orthorhombic ScGaAs2(0 1 0) surface (No. 26) by ML-r2SCAN -> ionization energy 5.18 eV
AlVO4 (I-4), (110) surface by ML-r2SCAN -> ionization energy 8.43 eV